Estimates, from a fitted model

Just to confirm, the room-temperature ML-estimated C_44 of Si0.8C0.2 is 120 gigapascals.